Machine-learning estimates, not calculations

Within ML-estimated HSE06 hybrid DFT, Al on Si's site next to O on N's site in beta-Si3N4 (space group P63/m) is found to have a binding energy (energy released on pairing) for Al(Si)[-1] + O(N)[+1] -> (Al(Si)–O(N))[0] of 1.3 eV.
The Al(Mo)–N(i) center in molybdenite (MoS2) (space group P63/mmc, No. 194) was studied in ML-predicted HSE06 hybrid DFT, where its binding energy (energy released on pairing) for Al(Mo)[-2] + N(i)[+1] -> (Al(Mo)–N(i))[-1] equals 1.67 eV.
The Re(La)–V(O) center in hexagonal La2O3 (space group P-3m1, No. 164) was studied in surrogate HSE06 hybrid DFT (remark: shallow levels aren't counted), where its (-3/-4) transition level above the valence band equals 4.95 eV.
Within ML-estimated HSE06 hybrid DFT, the Y(Al)–N(i) center in alpha-Al2O3 is found to have a binding energy (energy released on pairing) for Y(Al)[0] + N(i)[0] -> (Y(Al)–N(i))[0] of 0.31 eV.
The Ba(C)–Ga(Si) center in 4H-SiC (space group P63mc, No. 186) was studied in ML-HSE06 hybrid DFT, where its binding energy (energy released on pairing) for neutral defects equals 2.15 eV.
The Re(Hf)–V(O) center in monoclinic HfO2 was studied in ML-HSE06 hybrid DFT (remark: shallow levels aren't counted), where its (+4/+3) transition level above the valence band equals 2.1 eV.
Within ML-predicted HSE06 hybrid DFT, interstitial H next to interstitial vanadium (V, which isn't a vacancy) in rutile GeO2 (space group P42/mnm) is found to have a binding energy (energy released on pairing) for neutral defects of 0.88 eV.
The P(Zn)–Sn(Zn) center in wurtzite ZnO was studied in surrogate HSE06 hybrid DFT (remark: shallow levels aren't counted), where its (+2/+1) double donor level above the valence band equals 1.99 eV.
The Al(Si)–C(O) center in zircon-type HfSiO4 was studied in surrogate HSE06 hybrid DFT, where its binding energy (energy released on pairing) for neutral defects equals 2.98 eV.
Ca on Zn's site next to Mg on Zn's site in zinc-blende ZnS (space group F-43m) was studied in ML-predicted HSE06 hybrid DFT, where its binding energy (energy released on pairing) for neutral defects equals 0.02 eV.
Within estimated HSE06 hybrid DFT, diffusion of interstitial Cu in bixbyite Y2O3 (+2 charge state) is found to have a migration barrier of 0.96 eV.
Within ML-estimated HSE06 hybrid DFT, the Ca(In)–C(i) center in bixbyite In2O3 (space group Ia-3, No. 206) (remark: shallow levels aren't counted) is found to have a (+3/+1) transition level above the valence band of 2.36 eV.